Learned estimates of DFT results for real and hypothetical materials:

Q: What does ML-r2SCAN+rVV10 give for Ga4SiAs2S (102) (I-42m, #121)?
A: The VBM depth below vacuum is 5.30 eV.

Task: estimate the ML-DFT-r2SCAN result for Sm3BClO4F3 (0001) (R-3m, #166) (remark: 4f levels left out).
Answer: VBM depth below vacuum 7.81 eV

Q: What does ML-DFT-r2SCAN give for the (110) surface of CuCl (F-43m)?
A: The VBM depth below vacuum is 5.17 eV.

Task: estimate the ML-DFT-r2SCAN result for V2BaTeO8 (131) (C2/m, #12).
Answer: VBM depth below vacuum 6.40 eV

Task: estimate the ML-DFT-r2SCAN result for SnTiO4 (010) (Pmn21, #31).
Answer: VBM depth below vacuum 7.95 eV

Task: estimate the ML-DFT-r2SCAN result for TiNa2S3 (001) (C2/m, #12).
Answer: VBM depth below vacuum 3.39 eV

Q: What does ML-DFT-PBEsol give for Ti2ON2 (11-1) (C2/c, #15)?
A: The VBM depth below vacuum is 5.94 eV.

Q: What does ML-DFT-r2SCAN give for Sc2CdO4 (100) (Cmce, #64)?
A: The VBM depth below vacuum is 6.06 eV.

Task: estimate the ML-r2SCAN+rVV10 result for BiNaTeS (101) (P-42m, #111).
Answer: VBM depth below vacuum 4.84 eV

Q: What does ML-DFT-r2SCAN give for HfLa2SrO6 (0001) (R3, #146)?
A: The VBM depth below vacuum is 3.38 eV.

Task: estimate the ML-r2SCAN+rVV10 result for the (010) surface of Ga(SO4)F (P-1).
Answer: VBM depth below vacuum 9.40 eV

Q: What does ML-r2SCAN+rVV10 give for Rb5S4F (001) (I4/mcm, #140)?
A: The VBM depth below vacuum is 2.83 eV.

Q: What does ML-r2SCAN+rVV10 give for Y2Te3 (010) (Cc, #9)?
A: The VBM depth below vacuum is 5.26 eV.

Q: What does ML-DFT-r2SCAN give for Zr2Cu3LiO6 (11-20) (P63/mcm, #193)?
A: The VBM depth below vacuum is 5.03 eV.

Task: estimate the ML-DFT-r2SCAN result for Nb3TaRa3BaO14 (010) (Cmcm, #63).
Answer: VBM depth below vacuum 5.83 eV

Q: What does ML-DFT-r2SCAN give for TlSb3O8 (100) (Immm, #71)?
A: The VBM depth below vacuum is 6.85 eV.